Surrogate-model predictions

At the surrogate r2SCAN+rVV10 level, R-3m B6As(01-12) on R-3m LiRhO2(0001) shows a W_sep of 1.91 J/m².
At the surrogate r2SCAN+rVV10 level, SiSe2(110) [Ibam]/BaZnOS(010) [Cmcm] shows a W_sep of 0.23 J/m².
According to surrogate r2SCAN+rVV10, Fd-3m LaRh2(100) on Fm-3m TbAs(100) has a W_sep of 2.23 J/m².
According to surrogate r2SCAN+rVV10, HfSi(210) [Pnma]/Bi2Ir2O7(100) [Fd-3m] has a W_sep of 2.98 J/m².